## crystalline Ti<sub>3</sub>WC<sub>4</sub> on top of a-ZrO<sub>2</sub>
ML-r²SCAN results
remark: a learned potential made the glass
unrelaxed W<sub>sep</sub>: 1.6 J m-2

## Hf<sub>3</sub>Mo on top of a-ZrO<sub>2</sub>
ML-r²SCAN results
remark: a learned potential made the glass
unrelaxed W<sub>sep</sub>: 4.2 J m-2

## largely disordered MgMo on top of a-HfSiO<sub>4</sub>, with 7 interfacial O atoms per nm²
ML-r²SCAN results
remark: a learned potential made the glass
unrelaxed W<sub>sep</sub>: 2.3 J m-2

## Ir<sub>3</sub>Cu on top of a-SiO<sub>2</sub>
ML-r²SCAN results
remark: a learned potential made the glass
unrelaxed W<sub>sep</sub>: 0.6 J m-2

## AlY3 on amorphous HfO2
ML-r²SCAN results
remark: a learned potential made the glass
unrelaxed W<sub>sep</sub>: 3.7 J m-2

## CoSr on top of a-HfO<sub>2</sub>
ML-r²SCAN results
remark: a learned potential made the glass
unrelaxed W<sub>sep</sub>: 2.3 J m-2

## crystalline W3MoN4 on amorphous HfO2
ML-r²SCAN results
remark: a learned potential made the glass
unrelaxed W<sub>sep</sub>: 1.7 J m-2

## crystalline TaW on top of a-Al<sub>2</sub>O<sub>3</sub>
ML-r²SCAN results
remark: a learned potential made the glass
unrelaxed W<sub>sep</sub>: 3.0 J m-2

## TcSc on top of a-Al<sub>2</sub>O<sub>3</sub>
ML-r²SCAN results
remark: a learned potential made the glass
unrelaxed W<sub>sep</sub>: 3.6 J m-2

## CrTi on top of a-ZrO<sub>2</sub>
ML-r²SCAN results
remark: a learned potential made the glass
unrelaxed W<sub>sep</sub>: 4.2 J m-2

## largely disordered MgBa on amorphous HfO2 with 4.5 O/nm² between them
ML-r²SCAN results
remark: a learned potential made the glass
unrelaxed W<sub>sep</sub>: 3.0 J m-2

## SrMo on top of a-SiO<sub>2</sub>
ML-r²SCAN results
remark: a learned potential made the glass
unrelaxed W<sub>sep</sub>: 2.6 J m-2

## Pb<sub>3</sub>Ru on top of a-HfO<sub>2</sub>
ML-r²SCAN results
remark: a learned potential made the glass
unrelaxed W<sub>sep</sub>: 0.2 J m-2

## Ir<sub>3</sub>Zn on top of a-Al<sub>2</sub>O<sub>3</sub>
ML-r²SCAN results
remark: a learned potential made the glass
unrelaxed W<sub>sep</sub>: 1.4 J m-2

## Pb on top of a-HfSiO<sub>4</sub>, with 7 interfacial O atoms per nm²
ML-r²SCAN results
remark: a learned potential made the glass
unrelaxed W<sub>sep</sub>: 1.9 J m-2

## PdTa on top of a-ZrO<sub>2</sub>
ML-r²SCAN results
remark: a learned potential made the glass
unrelaxed W<sub>sep</sub>: 2.6 J m-2

## PdZr on top of a-HfO<sub>2</sub>
ML-r²SCAN results
remark: a learned potential made the glass
unrelaxed W<sub>sep</sub>: 3.2 J m-2

## Ta<sub>3</sub>In on top of a-Al<sub>2</sub>O<sub>3</sub>
ML-r²SCAN results
remark: a learned potential made the glass
unrelaxed W<sub>sep</sub>: 1.2 J m-2

## Ti3Ag on amorphous SiO2
ML-r²SCAN results
remark: a learned potential made the glass
unrelaxed W<sub>sep</sub>: 1.6 J m-2

## Al<sub>3</sub>Mg on top of a-Al<sub>2</sub>O<sub>3</sub>
ML-r²SCAN results
remark: a learned potential made the glass
unrelaxed W<sub>sep</sub>: 1.6 J m-2

## crystalline WZrN<sub>2</sub> on top of a-ZrO<sub>2</sub>
ML-r²SCAN results
remark: a learned potential made the glass
unrelaxed W<sub>sep</sub>: 1.7 J m-2

## crystalline W<sub>3</sub>HfN<sub>4</sub> on top of a-ZrO<sub>2</sub>
ML-r²SCAN results
remark: a learned potential made the glass
unrelaxed W<sub>sep</sub>: 1.5 J m-2

## Zr3Pb on amorphous ZrO2
ML-r²SCAN results
remark: a learned potential made the glass
unrelaxed W<sub>sep</sub>: 2.9 J m-2

## Ta<sub>3</sub>Ba on top of a-Al<sub>2</sub>O<sub>3</sub>
ML-r²SCAN results
remark: a learned potential made the glass
unrelaxed W<sub>sep</sub>: 1.9 J m-2

## crystalline Ta<sub>3</sub>WNb<sub>4</sub> on top of a-ZrO<sub>2</sub>
ML-r²SCAN results
remark: a learned potential made the glass
unrelaxed W<sub>sep</sub>: 3.5 J m-2

## crystalline MoZrC<sub>2</sub> on top of a-ZrO<sub>2</sub>, with 7 interfacial O atoms per nm²
ML-r²SCAN results
remark: a learned potential made the glass
unrelaxed W<sub>sep</sub>: 3.1 J m-2

## PdTa on top of a-HfSiO<sub>4</sub>
ML-r²SCAN results
remark: a learned potential made the glass
unrelaxed W<sub>sep</sub>: 1.2 J m-2

## Ir<sub>3</sub>Be on top of a-Al<sub>2</sub>O<sub>3</sub>
ML-r²SCAN results
remark: a learned potential made the glass
unrelaxed W<sub>sep</sub>: 2.1 J m-2

## largely disordered AgAl on top of a-HfSiO<sub>4</sub>
ML-r²SCAN results
remark: a learned potential made the glass
unrelaxed W<sub>sep</sub>: 1.2 J m-2

## crystalline W3Au on amorphous ZrO2 with 2 O/nm² between them
ML-r²SCAN results
remark: a learned potential made the glass
unrelaxed W<sub>sep</sub>: 3.1 J m-2

## Ni<sub>3</sub>Ir on top of a-Al<sub>2</sub>O<sub>3</sub>, with 7 interfacial O atoms per nm²
ML-r²SCAN results
remark: a learned potential made the glass
unrelaxed W<sub>sep</sub>: 1.9 J m-2

## Ta<sub>3</sub>Cu on top of a-Al<sub>2</sub>O<sub>3</sub>
ML-r²SCAN results
remark: a learned potential made the glass
unrelaxed W<sub>sep</sub>: 2.4 J m-2